ML-r2SCAN meta-GGA predicts that a neutral missing oxygen atom in Y₄Be₃O₉ (space group R3) (O-rich) has a ΔEf of 6.61 eV.

ML-r2SCAN meta-GGA predicts that a neutral missing zinc atom in Zn₅Au₂ (space group Ibam) (Zn-rich) has a ΔEf of 0.24 eV.

ML-r2SCAN meta-GGA predicts that a neutral O vacancy in Ca5W3O12 (space group P-62m) (O-rich) has a ΔEf of 5.36 eV.

ML-r²SCAN+rVV10 gives a neutral missing sulfur atom in BiCr₃S₆ (space group P2₁/m) (S-rich) a ΔEf of 2.10 eV.